Estimates, from a fitted model

# ML-estimated lattice part of the thermal conductivity [W/(m K)]; ML-estimated total thermal conductivity [W/(m K)]; ML-estimated Debye temperature [kelvin]
La2Ni23B6Sb8 = 2.9, 13, 324
GeBiTe3 = 0.73, 0.71, 163
La0.96Y0.04Zn0.6Sb2 = 1.5, 8, 244
ZnBiSeO (No. 129) = 1.3, 1.2, 217
Ba0.92Fe3.2V0.8As12.04 = 3.4, 2.6, 385
Pt0.98Rh0.02As2 (No. 205) = 17, 14, 367
Nb0.85CoSb0.99As0.01 = 4.5, 7.5, 373
CaHgSe2 = 0.79, 0.9, 185